These calculated values have been blurred a little, so none is exact

{"formula": "polar orthorhombic HfO2", "case": "complex of magnesium replacing a hafnium atom and substitutional magnesium on the hafnium sublattice", "xc": "approximate HSE06", "remark": "the host may rearrange around Mg_Hf–Mg_Hf(0); the host may rearrange around Mg_Hf(0)", "binding energy (positive if they attract) (Mg_Hf(0) + Mg_Hf(0) → Mg_Hf–Mg_Hf(0)) [eV]": 1.23}